{"compound": "Mn3Pd5", "space_group": "Cmmm", "method": "ML-r2SCAN meta-GGA", "formation energy [eV/atom]": -0.47}
{"compound": "AsF3", "space_group": "Pna21", "method": "ML-r2SCAN+rVV10", "formation energy [eV/atom]": -2.27}
{"compound": "CsTlF2", "space_group": "C2/m", "method": "ML-HSE06 hybrid DFT", "formation energy [eV/atom]": -2.18}
{"compound": "CaMgBeTeO6", "space_group": "P-1", "method": "ML-r2SCAN meta-GGA", "formation energy [eV/atom]": -2.38}